Estimated by a model fitted to DFT

ML-predicted r2SCAN+rVV10 run on orthorhombic perovskite SrNbO₃(100)/C49 ZrSi₂(021) interface finished: work of separation = 2.09 J/m²
ML-predicted r2SCAN+rVV10 run on cubic LuPd(110)/cubic PrH₂(111) interface finished: work of separation = 1.54 J/m²
ML-predicted r2SCAN+rVV10 run on hexagonal ZnO(11-20)/orthorhombic Bi₂GeO₅(100) interface finished: work of separation = 2.07 J/m²
ML-predicted r2SCAN+rVV10 run on cubic InAs(100)/B1 MgO(100) interface finished: work of separation = 0.62 J/m²
ML-predicted r2SCAN+rVV10 run on P63/mmc ZrNi3(10-11) on Pm-3m ErMg(100) finished: work of separation = 3.85 J/m²
ML-predicted r2SCAN+rVV10 run on CrB-type NiB(010)/tetragonal Co₂B(101) interface finished: work of separation = 3.75 J/m²
ML-predicted r2SCAN+rVV10 run on F-43m InSb(110) on R-3m NiBr2(0001) finished: work of separation = 0.22 J/m²
ML-predicted r2SCAN+rVV10 run on orthorhombic Y₃Ge₄(001)/chalcopyrite MgGeP₂(110) interface (remark: this method failed a lab check: work of separation) finished: work of separation = 1.61 J/m²
ML-predicted r2SCAN+rVV10 run on I4/mmm In(001) on Fm-3m TiN(100) finished: work of separation = 0.92 J/m²
ML-predicted r2SCAN+rVV10 run on marcasite-type NiSb₂(101)/tetragonal TaRu(101) interface finished: work of separation = 2.81 J/m²
ML-predicted r2SCAN+rVV10 run on monoclinic CuAl(001)/hexagonal NbN(10-10) interface finished: work of separation = 2.88 J/m²
ML-predicted r2SCAN+rVV10 run on rhombohedral NiBr₂(0001)/trigonal BaMg₂Sb₂(0001) interface finished: work of separation = 0.33 J/m²
ML-predicted r2SCAN+rVV10 run on B2 PrCd(100)/cubic HoTe(100) interface finished: work of separation = 1.3 J/m²
ML-predicted r2SCAN+rVV10 run on cubic PdCu₃(111)/orthorhombic ScAlN₂(100) [wurtzite (11-20)] interface (remark: this method failed a lab check: work of separation) finished: work of separation = 1.95 J/m²
ML-predicted r2SCAN+rVV10 run on cubic CaS(100)/hexagonal MoS₂(0001) interface finished: work of separation = 0.35 J/m²
ML-predicted r2SCAN+rVV10 run on orthorhombic Ag₃Sn(100)/trigonal MgCl₂(0001) interface (remark: this method failed a lab check: work of separation) finished: work of separation = 0.24 J/m²
ML-predicted r2SCAN+rVV10 run on γ-Ni(111)/orthorhombic Zn₂SnO₄(001) [spinel (100)] interface (remark: this method failed a lab check: work of separation) finished: work of separation = 1.81 J/m²
ML-predicted r2SCAN+rVV10 run on P6/mmm NdGa2(0001) on Pm-3m ZrRu(110) finished: work of separation = 3.22 J/m²
ML-predicted r2SCAN+rVV10 run on P4/mmm CoPt(101) on Cmcm VB(010) finished: work of separation = 4.79 J/m²
ML-predicted r2SCAN+rVV10 run on tetragonal Nb₅Se₄(100)/orthorhombic Sr₂Nb₂O₇(010) interface (remark: this method failed a lab check: work of separation) finished: work of separation = 0.21 J/m²
ML-predicted r2SCAN+rVV10 run on orthorhombic Ta₃S₂(010)/MgCu2-type NdPt₂(110) interface finished: work of separation = 1.6 J/m²
ML-predicted r2SCAN+rVV10 run on Fm-3m Rh2P(111) on P63/mmc InSe(0001) (remark: this method failed a lab check: work of separation) finished: work of separation = 1.08 J/m²
ML-predicted r2SCAN+rVV10 run on I-4 ZnGa2Se4(100) on I41/amd In2S3(001) finished: work of separation = 0.21 J/m²
ML-predicted r2SCAN+rVV10 run on Im-3m Nb(111) on P-6m2 TaN(10-10) finished: work of separation = 3.15 J/m²
ML-predicted r2SCAN+rVV10 run on P63/mmc ZrNi3(0001) on P63/mmc Co(0001) finished: work of separation = 4.04 J/m²
ML-predicted r2SCAN+rVV10 run on Fm-3m TaN(100) on Pnma SrCaSn(100) (remark: this method failed a lab check: work of separation) finished: work of separation = 0.86 J/m²
ML-predicted r2SCAN+rVV10 run on orthorhombic Pb₂OClF(010)/tetragonal SnF₄(001) interface finished: work of separation = 0.24 J/m²
ML-predicted r2SCAN+rVV10 run on monoclinic TiS₃(001)/1:2 ordered perovskite Ba₃MgNb₂O₉(11-20) interface finished: work of separation = 0.4 J/m²
ML-predicted r2SCAN+rVV10 run on hexagonal Tb(10-11)/cubic CoSi(111) interface finished: work of separation = 3.85 J/m²
ML-predicted r2SCAN+rVV10 run on orthorhombic IrGe(001)/hexagonal Li₃As(10-11) interface (remark: this method failed a lab check: work of separation) finished: work of separation = 1.51 J/m²
ML-predicted r2SCAN+rVV10 run on hexagonal Cd(0001)/rhombohedral KYS₂(0001) interface (remark: this method failed a lab check: work of separation) finished: work of separation = 0.27 J/m²
ML-predicted r2SCAN+rVV10 run on cubic BaMoO₃(110)/orthorhombic CaSnO₃(100) interface (remark: this method failed a lab check: work of separation) finished: work of separation = 3.06 J/m²